Machine-learning estimates, not calculations

Q: What does ML-r²SCAN+rVV10 give for Cmcm Hf3AlN(021) on Cmcm Zr3AlN(021)?
A: The work of separation is 4.81 J/m².

Task: estimate the ML-r²SCAN+rVV10 result for the orthorhombic PtGe(001)/orthorhombic LaRh(001) interface.
Answer: work of separation 2.61 J/m²

Task: estimate the ML-r²SCAN+rVV10 result for the CsCl-type HoHg(111)/hexagonal Pt2B(10-10) interface.
Answer: work of separation 3.38 J/m²

Task: estimate the ML-r²SCAN+rVV10 result for the rhombohedral RbTbSe2(0001)/rhombohedral KLaS2(0001) interface.
Answer: work of separation 1.19 J/m²

Task: estimate the ML-r²SCAN+rVV10 result for the sulvanite-type Cu3VSe4(110)/cubic Si(100) interface.
Answer: work of separation 1.13 J/m²

Task: estimate the ML-r²SCAN+rVV10 result for P-31m CdAs2O6(10-12) on Pbca HfO2(001).
Answer: work of separation 1.4 J/m²

Q: What does ML-r²SCAN+rVV10 give for the hexagonal Ti3Se4(10-10)/cubic Nb3Pt(111) interface?
A: The work of separation is 2.35 J/m².

Q: What does ML-r²SCAN+rVV10 give for the monoclinic CoGe(001)/orthorhombic BaI2(101) interface (remark: this method failed a lab check: work of separation)?
A: The work of separation is 0.83 J/m².

Q: What does ML-r²SCAN+rVV10 give for Pm-3m RuAl(111) on Fd-3m PrPt2(111)?
A: The work of separation is 4.14 J/m².

Q: What does ML-r²SCAN+rVV10 give for a Ce(111) coating on CaO(110) (remark: this method failed a lab check: a work of adhesion's change between two substrates)?
A: The work of separation is 1.8 J/m².

Task: estimate the ML-r²SCAN+rVV10 result for Immm K2PtS2(001) on P41212 SiO2(001).
Answer: work of separation 0.88 J/m²

Q: What does ML-r²SCAN+rVV10 give for P63/mmc Ta3AlC2(0001) on Cmc21 Ge2ON2(010) (remark: this method failed a lab check: work of separation)?
A: The work of separation is 4.33 J/m².

Task: estimate the ML-r²SCAN+rVV10 result for the hexagonal NbN(10-10)/CsCl-type NdHg(110) interface.
Answer: work of separation 2.23 J/m²

Task: estimate the ML-r²SCAN+rVV10 result for Ca(111) on MoO2(100) (tugarinovite structure) (remark: this method has passed no lab check, and failed one on pairs that react).
Answer: work of separation 2.55 J/m²

Task: estimate the ML-r²SCAN+rVV10 result for P-421m BaTe3(001) on I-42d CaGeN2(001).
Answer: work of separation 1.1 J/m²

Q: What does ML-r²SCAN+rVV10 give for the Heusler Co2FeSi(110)/tetragonal CuGaSe2(110) interface (remark: this method failed a lab check: work of separation)?
A: The work of separation is 1.96 J/m².